Output of a DFT surrogate for known or invented materials (not calculations).

Calculations on rhombohedral In2AlVO6 (R3, #146) with ML-r2SCAN+U shifted to the HSE06 gap yield an ordinary refractive index at 589 nm of 2.07.
Calculations on tetragonal Cs2IrBr4F2 (I4/mmm, #139) with ML-r2SCAN+rVV10 shifted to the HSE06 gap yield an ordinary refractive index at 589 nm of 1.95.
Calculations on tetragonal AgGaSiSe4 (I-4, #82) with ML-r2SCAN+rVV10 shifted to the HSE06 gap yield an ordinary refractive index at 589 nm of 2.80.
With ML-r2SCAN+U+rVV10 shifted to the HSE06 gap, we obtain for CsK2MnBr5 (I4/mcm) an ordinary refractive index at 589 nm of 1.75.
With ML-r2SCAN shifted to the HSE06 gap, we obtain for rhombohedral KBiP2S6 (R3, #146) an ordinary refractive index at 589 nm of 2.69.
Calculations on tetragonal BaSn2As2 (P42mc, #105) with ML-r2SCAN+rVV10 shifted to the HSE06 gap yield an ordinary refractive index at 589 nm of 4.78.
With ML-r2SCAN shifted to the HSE06 gap, we obtain for hexagonal La4HgOSe6 (P63mc, #186) an ordinary refractive index at 589 nm of 2.99.
Calculations on tetragonal ordered Ba0.5Ca0.5Se (P4/nmm, #129) with ML-r2SCAN+rVV10 shifted to the HSE06 gap yield an ordinary refractive index at 589 nm of 2.33.
With ML-r2SCAN+U shifted to the HSE06 gap, we obtain for tetragonal RaZn2MnF8 (I-4, #82) an ordinary refractive index at 589 nm of 1.53.
With ML-r2SCAN shifted to the HSE06 gap, we obtain for CaZnCr2O8 (P-3m1) an ordinary refractive index at 589 nm of 2.16.
With ML-r2SCAN shifted to the HSE06 gap, we obtain for rhombohedral CsBS2 (R-3m, #166) an ordinary refractive index at 589 nm of 2.03.
With ML-r2SCAN shifted to the HSE06 gap with spin–orbit coupling, we obtain for tetragonal RbNa2F3 (I4/mmm, #139) an ordinary refractive index at 589 nm of 1.40.
Calculations on rhombohedral SbCl3 (R-3, #148) with ML-r2SCAN+U+rVV10 shifted to the HSE06 gap yield an ordinary refractive index at 589 nm of 2.23.
Calculations on Ca3MgIrO6 (R-3c) with ML-r2SCAN shifted to the HSE06 gap yield an ordinary refractive index at 589 nm of 1.51.
With ML-r2SCAN shifted to the HSE06 gap, we obtain for rhombohedral NpTe6O12 (R-3, #148) an ordinary refractive index at 589 nm of 2.18.
Calculations on trigonal Cs2RbSb2Cl9 (P-3m1, #164) with ML-r2SCAN+rVV10 shifted to the HSE06 gap yield an ordinary refractive index at 589 nm of 2.12.